1. BaTiCaOs3PtAl2 (Pmmn, No. 59), (001)-oriented surface: ML-PBEsol work function 2.24 eV
2. Si2NbFe (I-4, No. 82): ML-r2SCAN plasma frequency 1.63 eV
3. Ca2Y2TiSe7 (C2/c, No. 15): ML-r2SCAN mean electron mass 1.70 electron masses
4. 1L ZrS3/VTe2 interface: ML-r²SCAN+rVV10 unrelaxed work of separation 0.30 J/m²
5. ordered Ba0.5Ca0.5Mg (P4/mmm, No. 123): ML-r2SCAN plasma frequency 3.98 eV
6. Ba2Zr5O9 (P4/mmm, No. 123), (101)-oriented surface: ML-r2SCAN adsorption energy of H by r2SCAN -0.99 eV
7. film of I4/mmm Ba2ZnN2(001) on Pm-3m Zn3NF3(100): ML-r²SCAN+rVV10 with HSE06 band edges valence offset (film less substrate) 1.43 eV
8. SiO2(001) (α-cristobalite structure) with a Mg(0001) overlayer: ML-r²SCAN+rVV10 with HSE06 band edges electron barrier 2.45 eV